ML-r2SCAN gives RhLi₆F₁₂ (rhodium lithium fluoride) in R3̄ a shear modulus of 24.3 GPa. ML-r2SCAN with HSE06 band edges gives WB2 on 3C-SiC(001) (remark: this method failed a lab check) an electron barrier of 0.58 eV. an ML model of a learned potential predicts that amorphous AlYTiSiOx (Al:Y:Ti:Si = 68:18:10:4) has a density of 3.50 g/cm³. ML-r2SCAN predicts that the (102) surface of C15H16INORu in P-1 (from the bulk band edges) has an ionization potential of 5.13 eV.